According to ML-r2SCAN+rVV10 with HSE06 band edges, I4/m Nb5Te4(110) on R-3m SrCN2(01-12) (remark: this method failed a lab check) has a barrier height Φ_Bn of 2.05 eV.

At the ML-r2SCAN+rVV10 with HSE06 band edges level, a rhombohedral Ni3Se2 (01-12) contact on hexagonal CdS (0001)A (remark: this method failed a lab check) shows a barrier height Φ_Bn of 0.61 eV.

According to ML-r2SCAN+rVV10 with HSE06 band edges, a face-centered cubic Au (111) contact on half-Heusler YPtSb (110) (remark: this method failed a lab check) has a barrier height Φ_Bn of 0.69 eV.

At the ML-r2SCAN+rVV10 with HSE06 band edges level, a tetragonal Sn (101) contact on cubic CsBr (100) (remark: this method failed a lab check) shows a barrier height Φ_Bn of 2.58 eV.

At the ML-r2SCAN+rVV10 with HSE06 band edges level, an orthorhombic Y3Ge4 (001) contact on tetragonal BaTiO3 (100) (remark: this method failed a lab check) shows a barrier height Φ_Bn of 0.09 eV.

At the ML-r2SCAN+rVV10 with HSE06 band edges level, a cubic YSe (100) contact on hexagonal Na3P (10-10), fit 2 (remark: this method failed a lab check) shows a barrier height Φ_Bn of -0.25 eV.

At the ML-r2SCAN+rVV10 with HSE06 band edges level, P63/mmc Ti(0001) on R-3c AlF3(10-14) (remark: this method failed a lab check) shows a barrier height Φ_Bn of 3.12 eV.

According to ML-r2SCAN+rVV10 with HSE06 band edges, a fcc Cu (110) contact on anosovite-type Ta3N5 (110) (remark: this method failed a lab check) has a barrier height Φ_Bn of 0.24 eV.

According to ML-r2SCAN+rVV10 with HSE06 band edges, a Cu3Au-type VIr3 (100) contact on B1 KI (100) (remark: this method failed a lab check) has a barrier height Φ_Bn of 1.52 eV.

At the ML-r2SCAN+rVV10 with HSE06 band edges level, Pm-3n Nb3Au(111) on Fm-3m MgO(100) (remark: this method failed a lab check) shows a barrier height Φ_Bn of 2.45 eV.

At the ML-r2SCAN+rVV10 with HSE06 band edges level, a tetragonal FeNi (001) contact on monoclinic Y2MoO6 (110) (remark: this method failed a lab check) shows a barrier height Φ_Bn of 0.44 eV.

At the ML-r2SCAN+rVV10 with HSE06 band edges level, a hexagonal SrPd5 (10-10) contact on tetragonal ZnGeP2 (110), fit 2 (remark: this method failed a lab check) shows a barrier height Φ_Bn of 1.14 eV.

According to ML-r2SCAN+rVV10 with HSE06 band edges, a trigonal IrGe4 (0001) contact on rhombohedral Bi2GeTe4 (0001) (remark: this method failed a lab check) has a barrier height Φ_Bn of -0.40 eV.

At the ML-r2SCAN+rVV10 with HSE06 band edges level, a hexagonal LaCu2 (10-11) contact on cubic BN (110) (remark: this method failed a lab check) shows a barrier height Φ_Bn of 2.54 eV.

At the ML-r2SCAN+rVV10 with HSE06 band edges level, a monoclinic CuAl (001) contact on hexagonal SrCuAs (0001) (remark: this method failed a lab check) shows a barrier height Φ_Bn of 0.77 eV.

At the ML-r2SCAN+rVV10 with HSE06 band edges level, a hexagonal SrAg5 (10-10) contact on o-Zr3N4 (101) (remark: this method failed a lab check) shows a barrier height Φ_Bn of 0.31 eV.

At the ML-r2SCAN+rVV10 with HSE06 band edges level, a cubic YSe (100) contact on orthorhombic RuAs2 (101) (remark: this method failed a lab check) shows a barrier height Φ_Bn of 0.62 eV.

According to ML-r2SCAN+rVV10 with HSE06 band edges, a cubic Laves phase NdMg2 (100) contact on tetragonal WO3 (001) (remark: this method failed a lab check; 4f levels left out) has a barrier height Φ_Bn of -1.00 eV.

At the ML-r2SCAN+rVV10 with HSE06 band edges level, Fm-3m LuS(100) on Pa-3 RuS2(100) (remark: this method failed a lab check) shows a barrier height Φ_Bn of 0.18 eV.

At the ML-r2SCAN+rVV10 with HSE06 band edges level, Fm-3m Pt(110) on R-3 MgTiO3(0001) (remark: this method failed a lab check) shows a barrier height Φ_Bn of 1.72 eV.

At the ML-r2SCAN+rVV10 with HSE06 band edges level, I4/mmm TiAl3(001) on Pnma Sr3GeO(100) (remark: this method failed a lab check) shows a barrier height Φ_Bn of 0.78 eV.

According to ML-r2SCAN+rVV10 with HSE06 band edges, a cubic Fe (100) contact on ilmenite-type CaSnO3 (0001) (remark: this method failed a lab check) has a barrier height Φ_Bn of 0.08 eV.

According to ML-r2SCAN+rVV10 with HSE06 band edges, an α-Al (110) contact on trigonal Er2O2Se (0001) (remark: this method failed a lab check; 4f levels left out) has a barrier height Φ_Bn of 0.82 eV.

According to ML-r2SCAN+rVV10 with HSE06 band edges, a hexagonal ZrNi3 (10-10) contact on orthorhombic MgGeN2 (100) (remark: this method failed a lab check) has a barrier height Φ_Bn of 1.86 eV.